Neural-network predictions for materials that may not exist.

Calculations on tetragonal Ga2CuPd [P4/mmm, no. 123] with ML-r2SCAN yield a resistivity at 300 K of 12 μΩ cm.
Calculations on Y15Ge5BiTe19 [Cmmm] with ML-PBEsol yield a resistivity at 300 K of 45 μΩ cm.